* Ra3Te2O9 (space group P63/mmc), O vacancy: ML-DD-RSH-CAM (remark: further charges may be stable) transition level above valence band (+1/0) 3.08 eV
* Bi₂TeSe₂ (space group P4/nmm), Bi diffusing interstitially, ion charge: 3, path: the easiest: ML-HSE06 on a learned potential's paths migration barrier 0.81 eV